Crystal & Symmetry & Theory & Remark & Minimum lattice thermal conductivity [W/(m K)] \\
\hline
Sr$_{2}$Co$_{3}$InGe$_{4}$ & P$\bar{4}$m2, tetragonal & ML-r²SCAN & probably metallic, and in good metals electrons carry most of the heat & 0.760 \\
Ca$_{3}$AlSe$_{3}$ & Imm2, orthorhombic & ML-r²SCAN & probably metallic, and in good metals electrons carry most of the heat & 0.674 \\
Ba$_{3}$CuAg & P$\bar{6}$, hexagonal & ML-r2SCAN+rVV10 & probably metallic, and in good metals electrons carry most of the heat & 0.233 \\
Sc4GeSiN2 & P-6m2 & ML-r²SCAN & probably metallic, and in good metals electrons carry most of the heat & 1.55 \\
Al$_{2}$Ta$_{6}$O$_{11}$ & P$\bar{3}$m1, trigonal & ML-r²SCAN & - & 1.42 \\
HfSiTe & P4/nmm, tetragonal & ML-r2SCAN+rVV10 & probably metallic, and in good metals electrons carry most of the heat & 0.574 \\
Dy2Zn(MoO4)2(TeO3)2 & P-1 & ML-r²SCAN & - & 0.96 \\
HPdIn & C2/m, monoclinic & ML-r²SCAN & probably metallic, and in good metals electrons carry most of the heat & 0.693 \\
TiCoCuIn & F$\bar{4}$3m, cubic & ML-r²SCAN & probably metallic, and in good metals electrons carry most of the heat & 1.01 \\
DyZnBa & P63/mmc & ML-r²SCAN & probably metallic, and in good metals electrons carry most of the heat & 0.309 \\
Co3B4IrPd2 & Pm & ML-r²SCAN & probably metallic, and in good metals electrons carry most of the heat & 1.44 \\
Pt$_{2}$Pb & Fm$\bar{3}$m, cubic & ML-r²SCAN & probably metallic, and in good metals electrons carry most of the heat & 0.464 \\
Lu$_{5}$Ir$_{2}$O$_{12}$ & P3m1, trigonal & ML-r²SCAN & - & 1.07 \\
C$_{6}$H$_{10}$N$_{8}$O$_{12}$V & C2/c, monoclinic & ML-r2SCAN+rVV10 & - & 1.10 \\
Ba3SrO4 & Cmmm & ML-r²SCAN & - & 0.757 \\
HoCuGe$_{2}$ & Cmcm, orthorhombic & ML-r²SCAN & probably metallic, and in good metals electrons carry most of the heat & 0.678 \\
KPb$_{2}$Cl$_{5}$ & I4/mcm, tetragonal & ML-r2SCAN+rVV10 & - & 0.396 \\
ZrSc8Ni2PtRh4 & P4/mmm & ML-r²SCAN & probably metallic, and in good metals electrons carry most of the heat & 0.87 \\
Hf$_{5}$Zn$_{3}$Cu$_{6}$SiGeRh & C2/m, monoclinic & ML-r²SCAN & probably metallic, and in good metals electrons carry most of the heat & 0.93 \\
Hf$_{3}$Co$_{2}$Sn$_{4}$ & C2/m, monoclinic & ML-r²SCAN & probably metallic, and in good metals electrons carry most of the heat & 0.631 \\
CaPt(AsO$_{4}$)$_{2}$ & C2/m, monoclinic & ML-r²SCAN & - & 1.03 \\
YSc(PO4)2 & I-4m2 & ML-r²SCAN & - & 1.85 \\
Ba$_{2}$BeAsP & Cm, monoclinic & ML-r2SCAN+rVV10 & - & 0.497 \\
AgMo$_{6}$Se$_{8}$ Chevrel phase & - & ML-r²SCAN & probably metallic, and in good metals electrons carry most of the heat & 0.469 \\